Estimates for ideal, clean interfaces

Calculations on Fm-3m YPo (100)/P-42_1m AgYTe2 (001) with ML-predicted r²SCAN+rVV10 (remark: this method failed a lab check: work of separation) yield a work of separation of 0.44 J/m².

Calculations on WC-terminated W2C (110) (ζ-Fe2N type) with a Rh (001) overlayer with ML-predicted r²SCAN+rVV10 (remark: this method has passed no lab check, and failed one on pairs that react) yield a work of separation of 5.17 J/m².

Calculations on Im-3m K (100)/P-3m1 Sm2O2S (01-11) with ML-predicted r²SCAN+rVV10 (remark: this method failed a lab check: work of separation) yield a work of separation of 0.44 J/m².

Calculations on P2_1/c Pd7Se2 (100)/Pm-3m TiIr3 (110) with ML-predicted r²SCAN+rVV10 yield a work of separation of 3.8 J/m².